Calculated results with some random noise added

[approximate r2SCAN meta-GGA] wurtzite BeO, Ga_i diffusion, q=+1: barrier to migration along the (0 0 1) plane = 1.53 eV
[approximate HSE06 hybrid DFT] alpha-Al2O3 (R-3c), interstitial O: (0/-2) thermodynamic transition level above the valence band edge = 4.35 eV
[approximate HSE06 hybrid DFT] GaN, substitutional oxygen on the nitrogen site neighboring the hydrogen interstitial (O_N–H_i): association energy (isolated defects minus complex) for Fermi level in the middle of the gap = -0.37 eV
[approximate HSE06 hybrid DFT] Ge, indium on a lattice site neighboring nitrogen on a lattice site (InGe–NGe): (0/-1) thermodynamic transition level above the valence band edge = 1.14 eV
[approximate HSE06 hybrid DFT] alpha-quartz SiO2, substitutional carbon on the oxygen site neighboring substitutional nitrogen on the oxygen site (CO–NO): association energy (isolated defects minus complex) for (C_O–N_O)^+1 from C_O^+1 + N_O^0 = 4.04 eV
[approximate HSE06 hybrid DFT] monoclinic HfO2, substitutional carbon on the oxygen site neighboring substitutional strontium on the hafnium site (CO–SrHf): association energy (isolated defects minus complex) for (C_O–Sr_Hf)^+2 from C_O^+4 + Sr_Hf^-2 = 2.59 eV
[approximate r2SCAN meta-GGA] rhombohedral LaAlO3, Pd_i diffusion, q=+2: migration barrier in all three dimensions = 2.82 eV
[approximate HSE06 hybrid DFT] rutile SnO2 (P42/mnm), Ga on Sn's site next to In on Sn's site: association energy (isolated defects minus complex) for (Ga_Sn–In_Sn)^-2 from Ga_Sn^-1 + In_Sn^-1 = -0.05 eV
[approximate HSE06 hybrid DFT] MgO, substitutional gallium on the magnesium site neighboring substitutional lithium on the magnesium site (GaMg–LiMg): association energy (isolated defects minus complex) for Fermi level at the conduction band minimum = -0.51 eV
[approximate HSE06 hybrid DFT] sinoite (Si2N2O), substitutional carbon on the nitrogen site neighboring substitutional phosphorus on the silicon site (CN–PSi): (0/-2) thermodynamic transition level above the valence band edge = 5.19 eV
[approximate HSE06 hybrid DFT] AlN, nitrogen monovacancy neighboring the hydrogen interstitial (V_N–H_i): association energy (isolated defects minus complex) for (V_N–H_i)^-2 from V_N^-1 + H_i^-1 = 0.28 eV
[approximate HSE06 hybrid DFT] Si, platinum on a lattice site neighboring the fluorine interstitial (Pt_Si–F_i) (remark: at or just beyond a band edge in HSE06): (-1/-2) thermodynamic transition level above the valence band edge = 1.62 eV